Task: estimate the ML-r2SCAN result for Ba2CdCl6 (Immm).
Answer: predicted spin-orbit-corrected direct band-gap energy 4.34 eV

Task: estimate the ML-HSE06 result for Ba3InBi3 (Cmce).
Answer: predicted spin-orbit-corrected direct band-gap energy 0.18 eV

Q: What does ML-HSE06 give for RbHgI3 (P212121)?
A: The predicted spin-orbit-corrected direct band-gap energy is 2.61 eV.

Q: What does ML-HSE06 give for Ba4Te3Se (P2/c)?
A: The predicted spin-orbit-corrected direct band-gap energy is 2.21 eV.

Q: What does ML-r2SCAN+rVV10 give for C30H28N2O14Zn3 (P-1)?
A: The predicted spin-orbit-corrected direct band-gap energy is 2.65 eV.

Task: estimate the ML-r2SCAN+rVV10 result for K2NaTlF4 (P2/m).
Answer: predicted spin-orbit-corrected direct band-gap energy 4.21 eV

Q: What does ML-r2SCAN+rVV10 give for BiIn2Te4 (P4/nnc)?
A: The predicted spin-orbit-corrected direct band-gap energy is 1.07 eV.

Task: estimate the ML-HSE06 result for KH2F3 (C2/c).
Answer: predicted spin-orbit-corrected direct band-gap energy 9.07 eV

Q: What does ML-r2SCAN+rVV10 give for Cs2CuMgI5 (Cmc21)?
A: The predicted spin-orbit-corrected direct band-gap energy is 2.40 eV.

Task: estimate the ML-HSE06 result for LiZrAgAu2Se4 (P-3m1).
Answer: predicted spin-orbit-corrected direct band-gap energy 1.18 eV

Task: estimate the ML-r2SCAN result for La3Zn3SbTi2O14 (P321).
Answer: predicted spin-orbit-corrected direct band-gap energy 3.54 eV

Task: estimate the ML-HSE06 result for FrCdInBr6 (P312).
Answer: predicted spin-orbit-corrected direct band-gap energy 3.82 eV

Q: What does ML-r2SCAN+rVV10 give for C13H6Br2ClN2O3Ru (P-1)?
A: The predicted spin-orbit-corrected direct band-gap energy is 1.58 eV.

Q: What does ML-HSE06 give for AgBiGeTe3 (P21/m)?
A: The predicted spin-orbit-corrected direct band-gap energy is 0.78 eV.

Q: What does ML-HSE06 give for Na2Er2Bi2TeO10 (Pm) (remark: 4f levels left out)?
A: The predicted spin-orbit-corrected direct band-gap energy is 3.47 eV.

Q: What does ML-HSE06 give for RbKSrF4 (I4mm)?
A: The predicted spin-orbit-corrected direct band-gap energy is 7.66 eV.